Estimated by a model fitted to DFT

estimated r2SCAN+rVV10 gives Immm Nb3B4(001) on P21/c TaON(100) (remark: this method failed a lab check: work of separation) an ideal work of separation (W<sub>sep</sub>) of 2.72 J m⁻².
estimated r2SCAN+rVV10 gives tantalum arsenide (001) (I4<sub>1</sub>md) on mercury polonide (110) (Fm-3m) an ideal work of separation (W<sub>sep</sub>) of 2.36 J m⁻².
estimated r2SCAN+rVV10 predicts that Cmcm TaB(010) on Fm-3m Rb2PtCl6(100) (remark: this method failed a lab check: work of separation) has an ideal work of separation (W<sub>sep</sub>) of 0.78 J m⁻².
estimated r2SCAN+rVV10 gives Ta<sub>2</sub>GaC(0001) (P6<sub>3</sub>/mmc) on ZrRu(100) (Pm-3m) an ideal work of separation (W<sub>sep</sub>) of 5.38 J m⁻².